| Compound | Symmetry | Functional | Remark | Result |
|---|---|---|---|---|
| Dy3Ag3Ge2Si | P-62m, #189 | ML-r²SCAN | - | solar energy absorption of an opaque layer 50.8 % |
| Zr3BiN | Cmcm | ML-r²SCAN | - | σ_abs/V for a small spherical nanoparticle in water at λ = 400–700 nm 15.9 μm²/μm³ |
| La2CoTe | Cm | ML-r2SCAN+rVV10 | - | imaginary part of the interband dielectric function at 2 eV 12.4 |
| NaUTiO5 | C2/c | ML-r2SCAN+U | - | estimated minimum direct band gap 2.37 eV |
| ZrMnRu2 | P4/mmm | ML-r²SCAN | - | imaginary part of the interband dielectric function at 0.5 eV 44.1 |
| Sr2WF8 | Fm-3m, #225 | ML-HSE | - | electronic polarizability α_e 11.9 Å³ per formula unit |
| Zr4TiRu5 | P4/mmm | ML-r²SCAN | - | wavelength of the dip in R(λ) 481 nm |
| Na2BiAsS4 | P2/m, #10 | ML-r2SCAN + SOC | - | r2SCAN gap with SOC 1.14 eV |
| amorphous Ge50Te40Se10 | - | ML-r2SCAN+rVV10 | a learned potential made the glass | mean number of nearest neighbours 3.0 |
| CePaO4 | R-3m, #166 | ML-r²SCAN | - | electron effective mass along c 7.5 m_e |
| La2ScSnO | P4/mmm, #123 | ML-r²SCAN | - | longitudinal elastic wave velocity (v_l) 4.41 km/s |
| CuLaOS | Aem2, #39 | ML-r2SCAN shifted to the HSE06 gap | - | optical anisotropy Δn (589 nm) 0.159 |
| ordered Mg1.5Zn1.5Sb2 | Ibam, #72 | ML-r²SCAN | - | electrical resistivity times electron MFP 140 ×10⁻¹⁶ Ω m² |
| Ba6Bi2AsI3 | C2/m | ML-r2SCAN+rVV10 shifted to the HSE06 gap | - | maximum theoretical PV efficiency for a 0.5-micrometer-thick absorber (direct absorption only) 29.5 % |
| RuAsSi | Pnma, #62 | ML-r²SCAN | - | reflectivity at 633 nm 40.2 % |
| La2Pd3PtFe4 | P-4m2, #115 | ML-r²SCAN | - | L* (CIELAB colour) 77.9 |
| Tl21SnBi15 | P-62c, #190 | ML-r2SCAN+rVV10 | - | imaginary part of the interband dielectric function at 3 eV 14.5 |
| BaFe4As12 | Im-3, #204 | ML-r²SCAN | - | DOS at the Fermi level 0.250 per eV per atom |
| Ca2ZrO3 | C2/m, #12 | ML-r²SCAN | - | Young's modulus E 233 GPa |
| interface between Ni (001) and MoSi2 (001) (molybdenum disilicide structure) | - | ML-r2SCAN+rVV10 | this method failed a lab check | W_ad (capped at 2γ_metal) 4.80 J/m² |
| Sr2Mg3AuSn4 | P-4m2, #115 | ML-r²SCAN | - | real part of the relative permittivity at 633 nm 8.1 |
| RbGeBr3 | Pnma, #62 | ML-r2SCAN+rVV10 | - | average volume per atom 32.3 Å³ per atom |
| Ag3BiSc2S6 | P1, #1 | ML-r2SCAN + SOC | - | valence-band spin-splitting coefficient α 0.1033 eV Å |
| NiVSe2 | P21/c | ML-r2SCAN+rVV10 | - | imaginary part of the interband dielectric function at 1 eV 13.9 |
| SrCa2Mg3Cr2O12 | Fmm2 | ML-r2SCAN+U | - | estimated dE_g/d ln V 0.50 eV |
| Cr2FeSi6 | C222, #21 | ML-r²SCAN | - | Fermi-surface rms average of v_F 1.72 ×10⁵ m/s |
| GdAgGa4 | Cmcm, #63 | ML-r²SCAN | - | Poisson ratio 0.315 |
| non-crystalline ZrO2/Ta2O5/Al2O3-doped TiO2 (16 mol% ZrO2, 4.3 mol% Ta2O5 and 2.7 mol% Al2O3) | - | ML-r2SCAN with HSE06's shift | a learned potential made the glass; this method failed a lab check | index of refraction (n) for 633 nm light 2.339 |
| Sc3Mn4 | Cmcm, #63 | ML-r²SCAN | - | −ε′/ε″ (633 nm) 0.12 |
| CeCdTe3 | Pnma | ML-r²SCAN | - | site magnetic moment (max.) 1.10 μB |
| ordered Hf1.5Zr0.5S3O | P-62m, #189 | ML-r2SCAN+rVV10 | - | m_e* (DOS) 1.85 m_e |
| Fr2ZrIrF10 | P21/c | ML-r²SCAN | - | width of the widest forbidden frequency range between phonon bands 56 cm-1 |